compound & space group & functional & shear modulus [GPa] \\
\hline
Al12W & P3 & ML-r²SCAN & 59 \\